ML-hybrid DFT (HSE06) predicts that Ba2SrTe3 (space group Immm) has an optical permittivity ε_opt of 5.27.